Machine-learning estimates, not calculations

m-HfO2, Al_Hf-Lu_Hf complex by ML-HSE06 => complex binding energy for total charge 0 1.52 eV